Estimates, from a fitted model

SrCd3 displays an ML-estimated T_m of 896 K.
Se4SrZn3 displays an ML-estimated fundamental band gap of 3.11 electron-volts.
Gd6Bi6Br2O17 displays an ML-estimated elastic modulus E of 87 GPa.
SnH8SC5Br3N displays an ML-estimated average atomic volume of 14.53 Å³.